KCaBr₃ (potassium calcium bromide) has a room-temperature ML-estimated melting point of 761 K.